# Approximate values from a learned model

formula	symmetry	method	bulk modulus K [GPa]
Co8Ir15Sn9	I4_1md, tetragonal	ML-r2SCAN meta-GGA	220